Estimates from a network trained on simulations for materials that may not exist (not calculations).

Task: estimate the ML-r2SCAN+rVV10 with HSE06 band edges result for the Zn(0001)/1L α-In2Se3 (octahedral In down) contact (remark: this method failed a lab check).
Answer: barrier height ΦBn -0.52 eV

Q: What does ML-r2SCAN+rVV10 with HSE06 band edges give for the AuIn2(111)/1L GeS contact (remark: this method failed a lab check)?
A: The barrier height ΦBn is 0.87 eV.

Q: What does ML-r2SCAN+rVV10 with HSE06 band edges give for the Fe(100)/1L MoSSe (S side down) contact (remark: this method failed a lab check)?
A: The barrier height ΦBn is 0.54 eV.

Q: What does ML-r2SCAN+rVV10 with HSE06 band edges give for the WSi2(110)/1L SnS contact (remark: this method failed a lab check)?
A: The barrier height ΦBn is 0.79 eV.